# Approximate values from a learned model for materials that may not exist (not simulated directly)

formula; space group; case; functional; remark; result
PtSi (100)/TiO2 (101) (P42/mnm); -; -; ML-r²SCAN+rVV10 with HSE06 band edges; this method failed a lab check; ΦBn 0.46 eV
Cu3Al2Se6O18; P21/c, monoclinic; neutral V_O, under oxygen-rich conditions; ML-PBE0; -; defect formation energy 2.20 eV